# Output of a DFT surrogate for known or invented materials

compound; symmetry; case; method; remark; result
palladium aluminum oxide (PdAl31O48); R3; -; ML-r2SCAN; without LO-TO splitting; highest phonon wavenumber at q = 0 (without LO–TO splitting) 850 cm⁻¹
Ba3(PO4)2; P2_1/c; oxygen diffusion via vacancies, ion charge: -2, path: the easiest; ML-r2SCAN on a learned potential's paths; -; diffusion energy barrier 0.5 eV
calcium yttrium copper oxide (Ca4Y2Cu6O13); Fmmm; -; ML-r2SCAN+U; -; heat of formation -2.2 eV/atom
weberite-type Na2Te2O7; -; -; ML-r2SCAN, quasi-harmonic to first order; -; average linear CTE at 300 K (r2SCAN) 11 ppm/°C